Machine-learning estimates, not calculations

Crystal; Method; Remark; Result
V(110)/pseudobrookite-structured Ta3N5(110) interface; ML-predicted r²SCAN+rVV10; this method failed its lab check; interfacial cleavage energy 3.8 J/m²
rock-salt NdTe(100) deposited on orthorhombic Cu2GeTe3(010); ML-predicted r²SCAN+rVV10; -; work of separation (WoS) 0.8 J/m²
cubic HfO2(110) deposited on half-Heusler LiZnN(110); ML-predicted r²SCAN+rVV10; -; work of separation (WoS) 3.1 J/m²
CsCl-type TlCl(100) deposited on hexagonal SrCuAs(10-10); ML-predicted r²SCAN+rVV10; -; work of separation (WoS) 0.5 J/m²
I4/mmm Ca4As2O(001) on P3121 Te(10-10); ML-predicted r²SCAN+rVV10; -; work of separation (WoS) 0.8 J/m²
hexagonal SrPd5(10-10) deposited on tetragonal ScVO4(110); ML-predicted r²SCAN+rVV10; this method failed a lab check: work of separation; work of separation (WoS) 1.1 J/m²
Pbam Ti9Se2(010) on Pnma PdSi(101); ML-predicted r²SCAN+rVV10; -; work of separation (WoS) 2.3 J/m²
A15 Nb3Au(100) deposited on C40 NbGe2(10-10); ML-predicted r²SCAN+rVV10; -; work of separation (WoS) 4 J/m²